Surrogate-model predictions

* Pm-3n Nb3Sn(110) on Fm-3m K2Se(110): surrogate r2SCAN+rVV10 (remark: this method failed a lab check: work of separation) work of separation 1.3 J/m²
* film of cubic CoSi₂(110) on cubic ZrW₂(110): surrogate r2SCAN+rVV10 work of separation 5.1 J/m²
* film of rhombohedral Mo₃Te₄(101̄1) on tetragonal FePt(100): surrogate r2SCAN+rVV10 work of separation 1.9 J/m²
* Ni(001) on BaO(001) (rock salt structure): surrogate r2SCAN+rVV10 (remark: this method failed a lab check: a work of adhesion's change between two substrates) work of separation 1.1 J/m²
* Pm-3m NbIr3(100) on P6222 NbSi2(10-10): surrogate r2SCAN+rVV10 work of separation 5.2 J/m²
* Pn-3m SiC2N4(100) on P-421m BaS3(001): surrogate r2SCAN+rVV10 work of separation 1.3 J/m²
* film of cubic Mo(110) on hexagonal Hf₅Si₃(101̄0): surrogate r2SCAN+rVV10 work of separation 5.3 J/m²
* film of tetragonal Sn(100) on tetragonal WSi₂(101): surrogate r2SCAN+rVV10 work of separation 1.6 J/m²
* film of tetragonal MgH₂(110) on tetragonal PdS(101): surrogate r2SCAN+rVV10 work of separation 1.1 J/m²
* Rh(001) bonded to Mo-terminated Mo₃Si(110) (A15 type): surrogate r2SCAN+rVV10 (remark: this method has passed no lab check, and failed one on pairs that react) work of separation 5.6 J/m²
* Pm-3m ThTe(110) on F-43m BeS(110): surrogate r2SCAN+rVV10 (remark: this method failed a lab check: work of separation) work of separation 0.6 J/m²
* film of cubic Cu(100) on orthorhombic Sr₃P₄(010): surrogate r2SCAN+rVV10 (remark: this method failed a lab check: work of separation) work of separation 1.3 J/m²
* film of orthorhombic SnS(100) on orthorhombic RbO(011): surrogate r2SCAN+rVV10 work of separation 0.4 J/m²
* film of monoclinic Nb₂Se(001) on cubic Cu(100): surrogate r2SCAN+rVV10 work of separation 1.6 J/m²
* film of cubic YbIn(100) on tetragonal GeO₂(100): surrogate r2SCAN+rVV10 (remark: this method failed a lab check: work of separation) work of separation 2.4 J/m²
* film of rhombohedral Ti₅Al₂C₃(0001) on rhombohedral MgCN₂(112̄0): surrogate r2SCAN+rVV10 (remark: this method failed a lab check: work of separation) work of separation 2.1 J/m²
* Al₃Sc(111) bonded to Ta₂O₅(110) (B-type pentoxide type): surrogate r2SCAN+rVV10 (remark: this method failed a lab check: a work of adhesion's change between two substrates) work of separation 1.3 J/m²
* Ni(111) bonded to TaN-terminated Ta₂N(101̄1) (ε-Fe2N type): surrogate r2SCAN+rVV10 (remark: this method has passed no lab check, and failed one on pairs that react) work of separation 3.4 J/m²
* Li(110) bonded to Y₂SiO₅(001) (X2 oxyorthosilicate type): surrogate r2SCAN+rVV10 (remark: this method failed a lab check: a work of adhesion's change between two substrates) work of separation 1.3 J/m²
* film of tetragonal Hf₃Te₂(001) on hexagonal NbB₂(0001): surrogate r2SCAN+rVV10 work of separation 2.1 J/m²
* film of hexagonal MoP(0001) on monoclinic TaSb₂(101̄): surrogate r2SCAN+rVV10 work of separation 2.7 J/m²
* film of cubic Co₂FeSi(100) on cubic YPt₃(110): surrogate r2SCAN+rVV10 work of separation 4.7 J/m²
* film of tetragonal TiGa₃(112) on tetragonal GdVO₄(110): surrogate r2SCAN+rVV10 (remark: this method failed a lab check: work of separation) work of separation 1 J/m²
* film of orthorhombic NiB(010) on monoclinic In₂Ge₂O₇(010): surrogate r2SCAN+rVV10 (remark: this method failed a lab check: work of separation) work of separation 1.2 J/m²
* film of cubic Ni(100) on cubic LaBi(100): surrogate r2SCAN+rVV10 work of separation 2.4 J/m²
* film of cubic Ta(100) on cubic ScNi₂(100): surrogate r2SCAN+rVV10 work of separation 4.9 J/m²
* film of tetragonal NbAs(103) on tetragonal ZrH₂(112): surrogate r2SCAN+rVV10 work of separation 2.3 J/m²
* P4/mbm Nb3B2(110) on P-3m1 Ag2F(01-11): surrogate r2SCAN+rVV10 work of separation 3.1 J/m²
* film of cubic Co₂FeSi(110) on cubic NaCl(110): surrogate r2SCAN+rVV10 (remark: this method failed a lab check: work of separation) work of separation 0.8 J/m²
* film of orthorhombic BaAg₂(011) on cubic ZnCr₂O₄(111): surrogate r2SCAN+rVV10 (remark: this method failed a lab check: work of separation) work of separation 1.8 J/m²
* film of cubic TaN(100) on cubic ScAl₃(111): surrogate r2SCAN+rVV10 work of separation 2.1 J/m²
* film of cubic TiTc(111) on hexagonal TaB₂(101̄1): surrogate r2SCAN+rVV10 work of separation 4 J/m²